At the ML-HSE06 level, a H interstitial in V$_2$O$_5$ (Pnma, no. 62) (remark: further charges may be stable) shows a (1+/0) thermodynamic transition level above the valence band edge of 2.6 eV. At the ML-HSE06 level, a Ti-on-Ge substitution in SrAl$_2$Ge$_2$Au$_2$O$_{11}$ (C2/c, no. 15) (remark: further charges may be stable) shows a (1+/0) thermodynamic transition level above the valence band edge of 0.4 eV. At the ML-HSE06 level, a native O interstitial in VCsB$_2$O$_6$ (Pmn2$_1$, no. 31) (remark: further charges may be stable) shows a (1+/0) thermodynamic transition level above the valence band edge of 1.6 eV. At the ML-r²SCAN with HSE06 band edges level, Ho on Sr's site in SrNH (Pnma) (remark: further charges may be stable; 4f levels left out) shows a (1+/0) thermodynamic transition level above the valence band edge of 3.1 eV. According to ML-DD-RSH-CAM, a H interstitial in Cu$_2$Al$_2$La$_5$O$_{15}$ (P1, no. 1) (remark: further charges may be stable) has a (1+/0) thermodynamic transition level above the valence band edge of 1.3 eV. According to ML-r²SCAN+rVV10 with HSE06 band edges, a Cd-on-Hg antisite in Hg$_2$SnCd$_2$Te$_3$S$_3$ (P$\bar{1}$, no. 2) (remark: further charges may be stable) has a (1+/0) thermodynamic transition level above the valence band edge of 0.0 eV. According to ML-HSE06, interstitial S in SrSi2S5 (R-3c) (remark: further charges may be stable) has a (1+/0) thermodynamic transition level above the valence band edge of 0.7 eV. According to ML-HSE06, a W-on-Nb substitution in NbSrF$_7$ (P2$_1$/m, no. 11) (remark: further charges may be stable) has a (1+/0) thermodynamic transition level above the valence band edge of 4.5 eV. At the ML-HSE06 level, a F-on-O substitution in MgBaO$_2$ (Cmcm, no. 63) (remark: further charges may be stable) shows a (1+/0) thermodynamic transition level above the valence band edge of 4.7 eV. According to ML-HSE06, Cl on O's site in C6H12O2 (P-1) (remark: further charges may be stable) has a (1+/0) thermodynamic transition level above the valence band edge of 2.7 eV. At the ML-r²SCAN with HSE06 band edges level, O vacancy in BaSnO2 (Pmmn) (remark: further charges may be stable) shows a (1+/0) thermodynamic transition level above the valence band edge of 0.8 eV. At the ML-HSE06 level, C on O's site in CaSiO3 (P-1) (remark: further charges may be stable) shows a (1+/0) thermodynamic transition level above the valence band edge of 2.9 eV. At the ML-DD-RSH-CAM level, a Sm-on-Al substitution in AlCaSiO$_4$F (C2/c, no. 15) (remark: further charges may be stable; 4f levels left out) shows a (1+/0) thermodynamic transition level above the valence band edge of 2.0 eV. At the ML-r²SCAN with HSE06 band edges level, a P vacancy in Ga$_2$Ca$_3$P$_4$ (C2/c, no. 15) (remark: further charges may be stable) shows a (1+/0) thermodynamic transition level above the valence band edge of 0.7 eV. At the ML-HSE06 level, a H interstitial in ordered Mg$_{0.25}$Zn$_{0.75}$S (R$\bar{3}$, no. 148) (remark: further charges may be stable) shows a (1+/0) thermodynamic transition level above the valence band edge of 2.3 eV. According to ML-PBE0, a Li-on-Ta antisite in TaLiO$_3$ (P4mm, no. 99) (remark: further charges may be stable) has a (1+/0) thermodynamic transition level above the valence band edge of 1.4 eV. According to ML-r²SCAN with HSE06 band edges, a Mg-on-Y substitution in Y$_2$Si$_2$O$_7$ (P2$_1$/m, no. 11) (remark: further charges may be stable) has a (1+/0) thermodynamic transition level above the valence band edge of 0.5 eV. According to ML-r²SCAN with HSE06 band edges, Zn on In's site in NaZnInS3 (R3m) (remark: further charges may be stable) has a (1+/0) thermodynamic transition level above the valence band edge of 0.5 eV. According to ML-r2SCAN, a B-on-In substitution in InAs (P6$_3$mc, no. 186) (remark: further charges may be stable) has a (1+/0) thermodynamic transition level above the valence band edge of 0.0 eV. According to ML-HSE06, an Al-on-Nb substitution in NbCuS$_3$ (Pnma, no. 62) (remark: further charges may be stable) has a (1+/0) thermodynamic transition level above the valence band edge of 0.2 eV. According to ML-r²SCAN with HSE06 band edges, a N-on-C substitution in CaC$_2$ (I4/mmm, no. 139) (remark: further charges may be stable) has a (1+/0) thermodynamic transition level above the valence band edge of 2.7 eV. According to ML-DD-RSH-CAM, B on N's site in Na3BN2 (P21/c) (remark: further charges may be stable) has a (1+/0) thermodynamic transition level above the valence band edge of 1.4 eV. At the ML-DD-RSH-CAM level, a S-on-N substitution in cubic Mg$_3$N$_2$ (remark: further charges may be stable) shows a (1+/0) thermodynamic transition level above the valence band edge of 3.3 eV. According to ML-HSE06, Mn on Mg's site in CaMgSi2O6 (C2/c) (remark: further charges may be stable) has a (1+/0) thermodynamic transition level above the valence band edge of 2.5 eV. According to ML-HSE06, a Zr vacancy in Os$_4$Zr$_3$La$_6$O$_{26}$ (P2$_1$2$_1$2$_1$, no. 19) (remark: further charges may be stable) has a (1+/0) thermodynamic transition level above the valence band edge of 0.5 eV. At the ML-r²SCAN+rVV10 with HSE06 band edges level, a Te-on-Zn antisite in Al$_2$ZnTe$_4$ (I$\bar{4}$, no. 82) (remark: further charges may be stable) shows a (1+/0) thermodynamic transition level above the valence band edge of 0.6 eV. At the ML-HSE06 level, a F-on-O substitution in PtTiCuO$_5$ (C2/c, no. 15) (remark: further charges may be stable) shows a (1+/0) thermodynamic transition level above the valence band edge of 1.7 eV. At the ML-DD-RSH-CAM level, S on Zn's site in Zn2SSe (F222) (remark: further charges may be stable) shows a (1+/0) thermodynamic transition level above the valence band edge of 0.8 eV. At the ML-r²SCAN+rVV10 with HSE06 band edges level, a F-on-Te substitution in Sc$_2$TeSe$_2$ (Immm, no. 71) (remark: further charges may be stable) shows a (1+/0) thermodynamic transition level above the valence band edge of 1.3 eV. According to ML-HSE06, a Ti-on-Al substitution in HgAl$_2$SiTe$_2$Se$_2$ (C2, no. 5) (remark: further charges may be stable) has a (1+/0) thermodynamic transition level above the valence band edge of 0.3 eV. At the ML-r²SCAN with HSE06 band edges level, a Cr-on-La substitution in YLa$_3$O$_6$ (R$\bar{3}$, no. 148) (remark: further charges may be stable) shows a (1+/0) thermodynamic transition level above the valence band edge of 2.2 eV.